ML estimates for possibly hypothetical materials:

SbAsO3 in P2_1/c, Mo_Sb
functional: ML-r2SCAN+rVV10 with HSE06 band edges
remark: further charges may be stable
E(+/0) - E_VBM: 2.04 eV